Estimates for ideal, clean interfaces

With ML-predicted r²SCAN+rVV10, we obtain for P63/mmc Tb(0001) on Fddd TiSi2(010) a work of separation of 3.2 J/m².
With ML-predicted r²SCAN+rVV10, we obtain for a rhombohedral BaSiF6(10-10)/polar orthorhombic ZrO2(100) junction a work of separation of 0.6 J/m².
Calculations on a β-Zr2N2S(0001)/orthorhombic AgCu2PS4(010) junction with ML-predicted r²SCAN+rVV10 yield a work of separation of 1 J/m².
With ML-predicted r²SCAN+rVV10, we obtain for a fcc Cu(110)/rhombohedral Bi2Te3(0001) junction (remark: this method failed a lab check: work of separation) a work of separation of 1.1 J/m².
Calculations on a tetragonal NbAs(103)/orthorhombic NiSi(001) junction with ML-predicted r²SCAN+rVV10 yield a work of separation of 2.6 J/m².
With ML-predicted r²SCAN+rVV10, we obtain for a rhombohedral Y2C(0001)/tetragonal TiGa3(001) junction a work of separation of 2.7 J/m².
With ML-predicted r²SCAN+rVV10, we obtain for a FeB-type TiB(101)/cubic ScS(100) junction a work of separation of 2.4 J/m².
With ML-predicted r²SCAN+rVV10, we obtain for a tetragonal Mo5Si3(101)/tetragonal Nb5Si3(101) junction a work of separation of 5.7 J/m².
With ML-predicted r²SCAN+rVV10, we obtain for Pb(001) on a N-terminated tungsten carbide-type TaN(0001) substrate (remark: this method has passed no lab check, and failed one on pairs that react) a work of separation of 1.6 J/m².
Calculations on a CaF2-type NiSi2(110)/orthorhombic Ir2Si(100) junction with ML-predicted r²SCAN+rVV10 yield a work of separation of 3.9 J/m².
With ML-predicted r²SCAN+rVV10, we obtain for P-4m2 Ga2AsP(112) [zincblende (110)] on F-43m BeTe(110) a work of separation of 1.5 J/m².
Calculations on a cubic Laves phase YRh2(110)/trigonal Co2AlSi2(11-20) junction with ML-predicted r²SCAN+rVV10 yield a work of separation of 3.6 J/m².
Calculations on Pm-3m CuAu3(110) on Fm-3m K2PtCl6(110) with ML-predicted r²SCAN+rVV10 (remark: this method failed a lab check: work of separation) yield a work of separation of 0.6 J/m².
Calculations on I41/amd Sn(110) on R3m GeTe(11-20) with ML-predicted r²SCAN+rVV10 (remark: this method failed a lab check: work of separation) yield a work of separation of 0.7 J/m².
With ML-predicted r²SCAN+rVV10, we obtain for a tetragonal InGaP2(112) [zincblende (110)]/tetragonal ZnF2(100) junction a work of separation of 0.8 J/m².
Calculations on an orthorhombic BaAu2P4(011)/cubic HgF2(111) junction with ML-predicted r²SCAN+rVV10 yield a work of separation of 1.9 J/m².